Surrogate-model predictions

m-HfO2, Co_i-C_O; ML-predicted HSE06 hybrid DFT; binding energy (positive if they attract) (C_O(-2) + Co_i(0) → C_O–Co_i(-2)): 0.64 eV
4H-SiC, O_i-Pt_Si; surrogate HSE06 hybrid DFT; binding energy (positive if they attract) (Pt_Si(-2) + O_i(0) → Pt_Si–O_i(-2)): 1 eV
diamond cubic Si (Fd-3m), Se on Si's site next to interstitial Li; surrogate HSE06 hybrid DFT; binding energy (positive if they attract) (Se_Si(+1) + Li_i(+1) → Se_Si–Li_i(+2)): -0.23 eV
wurtzite GaN, Mn_Ga-Hf_Ga; estimated HSE06 hybrid DFT; binding energy (positive if they attract) (Hf_Ga(+1) + Mn_Ga(0) → Hf_Ga–Mn_Ga(+1)): 0.22 eV
low quartz (SiO2), O_Si-Li_Si; surrogate HSE06 hybrid DFT; binding energy (positive if they attract) (between neutral defects): 3.08 eV